Task: estimate the ML-r²SCAN shifted to the HSE06 gap result for YGa3O6 [P63/mmc].
Answer: long-wavelength Δn 0.0208

Task: estimate the ML-r²SCAN+U+rVV10 shifted to the HSE06 gap result for tetragonal Cl5FK2V [I4mm].
Answer: long-wavelength Δn 0.035

Q: What does ML-r²SCAN shifted to the HSE06 gap give for orthorhombic LiSe3SnY [Cmcm]?
A: The long-wavelength Δn is 0.133.

Task: estimate the ML-r²SCAN shifted to the HSE06 gap result for Rb2Cd2C2O7 [P-31m].
Answer: long-wavelength Δn 0.101